About these data: all values are estimated by a machine-learned model of the named method and are neither calculated nor measured. Some random noise has been added.

In the ML-estimated HSE06 hybrid DFT description of an extra C atom on the monolayer in the first coordination shell of Te at a site normally held by S in 1L WS2, the binding energy (cost of moving the two defects far apart, all species neutral) is -0.8 eV.
Q: What is the ML-estimated r2SCAN meta-GGA best-site segregation energy (interface minus semiconductor interior) for an interstitial Ag atom at an interface site in the HfGe/Si(100) stack (remark: an idealized interface)? A: -2.80 eV.
For an interface holding S at a dose of 3.1e14 cm^-2 between Tl(0001) and KBr(001) (remark: this method failed a lab check: a work of adhesion's change between two substrates), the work of separation after relaxation at the ML-estimated r²SCAN+rVV10 level of theory is 0.19 J/m^2.
The pairing energy (energy cost of separating the pair) for neutral pair from neutral constituents obtained with ML-estimated HSE06 hybrid DFT for Se on Si's site next to interstitial Zn in diamond cubic Si (Fd-3m) is 0.9 eV.
As for the Sn_Ge substitutional defect at the Ge(111) face beneath a layer of In (body-centred tetragonal) (remark: an idealized interface), the segregation energy (minimum dopant energy over interface sites minus its energy within the semiconductor) with ML-estimated r2SCAN meta-GGA comes out at 0.09 eV.
At the ML-estimated HSE06 hybrid DFT level, the pair binding energy for neutral pair from neutral constituents (energy released on pairing) for a defect pair of a vanadium-on-germanium substitution and a beryllium-on-silicon substitution in zinc-blende Si0.5Ge0.5 (F-43m, ordered alloy) is 1.48 eV.
At the ML-estimated HSE06 hybrid DFT level, the binding energy (neutral pair from neutral constituents, energy released on pairing) for the (Hfᵢ + Wᵢ) complex in bixbyite In₂O₃ (Ia3̄) is -0.2 eV.
The ML-estimated HSE06 hybrid DFT value of the pair binding energy (isolated defects minus complex) for neutral pair from neutral constituents for Sb on O's site next to W on In's site in bixbyite In2O3 (Ia-3) is about -0.8 eV.
In this work, the segregation energy per dopant atom for an extra Fe atom between lattice sites in the interfacial region of Zn (hcp)/Ge(100) (remark: an idealized interface) at the ML-estimated r2SCAN meta-GGA level is -2.0 eV.
For one As atom in place of a host Si atom located at the Si(100)/Sn boundary (remark: an idealized interface), ML-estimated r2SCAN meta-GGA gives the best-site segregation energy as about -0.82 eV.
Within the ML-estimated r2SCAN meta-GGA approximation, the relaxed work of adhesion for the Nb(110)/Ti-ended Ti2AlN(0001) boundary decorated with 0.30 ML of C (remark: not checked against measurements) takes the value about 5.13 J/m^2.
Modelling the vacancy–Au complex (V_Cd–Au_i) in zinc-blende cadmium(II) telluride (#216) with ML-estimated HSE06 hybrid DFT, one finds that the complex binding energy (positive = bound) for neutral defects is 2.2 eV.
Turning to one N atom in an interstitial position located at the Ge(110)/FeGe boundary (remark: an idealized interface), the ML-estimated r2SCAN meta-GGA interfacial segregation energy (energy at the preferred interface site, taking the semiconductor interior as zero) amounts to -2.1 eV.
Question: For a defect pair of oxygen-site arsenic and oxygen-site arsenic in tetragonal strontium titanium oxide, what is the pair binding energy (energy cost of separating the pair) for neutral defects in ML-estimated HSE06 hybrid DFT? Answer: 2.1 eV.
For the interfacial work of separation (both surfaces relaxed, impurity retained by the one that binds it more strongly) for an interface holding F impurities at 1.1e15 cm⁻² between Mg(0001) and Ti-ended Ti2AlN(0001) (remark: not checked against measurements), the ML-estimated r2SCAN meta-GGA value is about 0.13 J/m^2.
System: the defect in silicon-I made by adding interstitial C to a monovacancy with three Be substituted in its first shell; functional: ML-estimated HSE06 hybrid DFT; trap binding energy (last interstitial only, all species neutral, positive if trapped): about 3.45 eV.
Q: What is the ML-estimated r2SCAN meta-GGA interface segregation energy (lowest-energy interface site minus semiconductor bulk site) for the Er5Si3/Si(100) interface with a single W interstitial (remark: an idealized interface)? A: -2.74 eV.
